Learned estimates of DFT results for possibly hypothetical materials:

When Sc25Si19Te56 glass is calculated with ML-r2SCAN+rVV10 (remark: a learned potential made the glass), the dens. is 4.43 g/cm^3.
We ran ML-r2SCAN+rVV10 on amorphous Ta56Hf29Al15 oxide (remark: a learned potential made the glass) and found that its dens. is 7.65 g/cm^3.